Calculated results with some random noise added

crystal  symmetry  system  functional  result
monoclinic HfO2  P21/c  complex of a Ba_Hf substitution and Nb replacing a Hf atom  approximate HSE06  binding energy (positive if they attract) (Ba_Hf(-2) + Nb_Hf(-1) → Ba_Hf–Nb_Hf(-3)) -0.37 eV
4H-SiC  -  B_C-B_C complex  approximate HSE06  binding energy with pair and constituents neutral 0.99 eV
Hf0.5Zr0.5O2 in hafnia's polar orthorhombic form, with Hf and Zr in alternate (001) planes  -  one Ta atom in place of a host Hf atom adjacent to a single O interstitial  approximate HSE06  energy lowering upon pairing, Ta_Hf(+1) + O_i(-2) → Ta_Hf–O_i(-1) 0.3 eV